Surrogate-model predictions for known or invented materials (not simulated directly).

- (0001) B3SbAs2 surface (space group P3m1): ML-r2SCAN E_vac − E_VBM 5.0 eV
- NiAl2O4 (space group Imma), (120) surface: ML-r2SCAN+U E_vac − E_VBM 6.2 eV
- (100) SbTe3Br3O10F16 surface (space group P2_1/c): ML-r2SCAN E_vac − E_VBM 9.0 eV
- H28AuC25N3O9 (space group P-1), (100) surface: ML-r2SCAN+rVV10 E_vac − E_VBM 5.7 eV